Surrogate-model predictions for real and hypothetical materials

Formula & Symmetry & Functional & Reflectivity (550 nm) [%] \\
\hline
Al₃Te₃Pd₂₁W & Cmcm, no. 63 & ML-r2SCAN & 60.6 \\